{"formula": "orthorhombic CaGe₂O₅", "case": "C atom occupying an O lattice site (C_{O})", "xc": "ML-HSE06", "remark": "further charges may be stable", "(0/-) thermodynamic transition level above the valence band edge [eV]": 3.3}
{"formula": "silver zinc tin sulfide", "sg": "I4̄", "case": "N atom occupying a S lattice site (N_{S})", "xc": "ML-r2SCAN with HSE06 band edges", "remark": "further charges may be stable", "(0/-) thermodynamic transition level above the valence band edge [eV]": 0.7}
{"formula": "AgCoIn2O4", "sg": "P-6m2", "case": "Ag vacancy", "xc": "ML-HSE06", "remark": "further charges may be stable", "(0/-) thermodynamic transition level above the valence band edge [eV]": 0.2}
{"formula": "Cu₂Al₂Te₃S", "sg": "C2", "case": "Mg atom occupying an Al lattice site (Mg_{Al})", "xc": "ML-r2SCAN+rVV10 with HSE06 band edges", "remark": "further charges may be stable", "(0/-) thermodynamic transition level above the valence band edge [eV]": 0.1}
{"formula": "Mg₃RuO₅", "sg": "Cmme", "case": "H interstitial (Hᵢ)", "xc": "ML-DD-RSH-CAM", "remark": "further charges may be stable", "(0/-) thermodynamic transition level above the valence band edge [eV]": 3.4}
{"formula": "calcium fluoride", "sg": "Pnma", "case": "Na atom occupying a Ca lattice site (Na_{Ca})", "xc": "ML-r2SCAN with HSE06 band edges", "remark": "further charges may be stable", "(0/-) thermodynamic transition level above the valence band edge [eV]": 2.3}
{"formula": "Be₂SnSiAs₄", "sg": "I4̄", "case": "O atom occupying an As lattice site (O_{As})", "xc": "ML-HSE06", "remark": "further charges may be stable", "(0/-) thermodynamic transition level above the valence band edge [eV]": 0.6}
{"formula": "Al₇LaP₈", "sg": "F4̄3m", "case": "Ni atom occupying a La lattice site (Ni_{La})", "xc": "ML-HSE06", "remark": "further charges may be stable", "(0/-) thermodynamic transition level above the valence band edge [eV]": 0.5}
{"formula": "Sr₂CuGaO₃S", "sg": "P4/nmm", "case": "Zn atom occupying a Ga lattice site (Zn_{Ga})", "xc": "ML-HSE06", "remark": "further charges may be stable", "(0/-) thermodynamic transition level above the valence band edge [eV]": 0.0}
{"formula": "Sr₂ScYO₅", "sg": "Ima2", "case": "Sr-on-Sc antisite (Sr_{Sc})", "xc": "ML-HSE06", "remark": "further charges may be stable", "(0/-) thermodynamic transition level above the valence band edge [eV]": 0.8}
{"formula": "Ag₂HgSnSeS₃", "sg": "Cm", "case": "I atom occupying a Se lattice site (I_{Se})", "xc": "ML-HSE06", "remark": "further charges may be stable", "(0/-) thermodynamic transition level above the valence band edge [eV]": 1.0}
{"formula": "Ba₄Na₃La₄AgTe₈S₄", "sg": "P1̄", "case": "Sr atom occupying an Ag lattice site (Sr_{Ag})", "xc": "ML-HSE06", "remark": "further charges may be stable", "(0/-) thermodynamic transition level above the valence band edge [eV]": 2.2}